Approximate values: calculated results with some random noise added.

For reference, the approximate r2SCAN meta-GGA (+2/+1) charge transition level above the VBM for Zn on Ga's site next to a vacancy of Ga in β-Ga2O3 (C2/m) (remark: Zn_Ga–v_Ga(+2) can rearrange into a lower defect; the host may rearrange around Zn_Ga–v_Ga(+2); Zn_Ga–v_Ga(+1) can rearrange into a lower defect; the host may rearrange around Zn_Ga–v_Ga(+1); Zn_Ga–v_Ga can rearrange into a lower defect) is about 0.2 eV.
Question: For 1L-AlOCl/1L-SnS, what is the CBO (AlOCl − SnS) in approximate r²SCAN+rVV10 with HSE06 band edges? Answer: 1.71 eV.
In approximate r²SCAN+rVV10, the energy per unit area to separate the interface into unrelaxed slabs associated with the Os(0001)/monolayer α-In2Se3 (octahedral In down) contact (remark: the sheet didn't stay whole) is 2.7 J/m2.
The table lists the approximate r²SCAN (Ansatz, on VASP's structure, spin orbit: False) bulk-to-site segregation energy for substitutional Sb on Si site 1 of plane 4, with 4 Si nearest neighbors, in sample 2 of an amorphous Mo0.33Si0.67 contact to Si as about -0.30 eV.
Approximate HSE06 hybrid DFT puts the pairing energy for neutral pair from neutral constituents (energy cost of separating the pair) for Y on Hf's site next to interstitial H in monoclinic HfO2 (P21/c) at 5.2 eV.
Within approximate r²SCAN+rVV10, the work of separation W_sep for RuAl(110) deposited on YNi2(110) comes to about 4.01 J/m2.
